Every entry in this file is a machine-learned estimate of what the listed functional would return, not a calculated or measured result. Some random noise has been added.

The ML-HSE06 hybrid DFT prediction for the binding energy (positive if they attract) (between neutral defects) of a Ti substitutional paired with S in an interstitial position in Ge is 1.5 eV.
What does ML-HSE06 hybrid DFT give for the binding energy (positive if they attract) (between neutral defects) of Fe on Si's site next to Zr on Si's site in diamond cubic Si (Fd-3m)? about 1.4 eV.
As for the As_Si–Nb_Si center in diamond cubic Si (Fd-3m), the binding energy of the complex (neutral defects, energy cost of separating the pair) with ML-HSE06 hybrid DFT comes out at 1.0 eV.
System: B on Ge's site next to interstitial Fe in zinc-blende SiGe (F-43m, an ordered alloy); functional: ML-HSE06 hybrid DFT; binding energy (positive if they attract) (between neutral defects): 1.0 eV.
The ML-HSE06 hybrid DFT result for the total complex binding energy (summed formation energies of the neutral constituents minus that of the neutral cluster) of a monovacancy with one Bi and one N substituted in its first shell in diamond cubic silicon is 4.4 eV.
The binding energy (positive if they attract) (between neutral defects) obtained with ML-HSE06 hybrid DFT for a Pd–Zr defect pair (Pd_Si–Zr_Si) in diamond cubic Si (Fd-3m) is 1.80 eV.
The table lists the ML-HSE06 hybrid DFT binding energy (positive if bound) for neutral defects for the (Ag_Ge + Au_Si) complex in zinc blende Si0.5Ge0.5 (ordered mixed crystal) as 1.2 eV.
Evaluating the complex binding energy for neutral defects (energy cost of separating the pair) for a cobalt–iron defect pair (Co_Ge–Fe_i) in zinc-blende GeSi (long-range-ordered alloy) with ML-HSE06 hybrid DFT gives about 1.8 eV.
The ML-HSE06 hybrid DFT data give the attachment energy (one extra neutral interstitial joining a neutral cluster, positive if bound) for one sulfur atom in an interstitial position bound to a vacancy decorated with one B on adjacent substitutional sites in silicon as 5.76 eV.
ML-HSE06 hybrid DFT | a vacant site bordered by two Sn and one Ge in substitutional positions in silicon-I | total binding energy (neutral cluster relative to all its separate neutral parts, positive if bound) | 2.32 eV
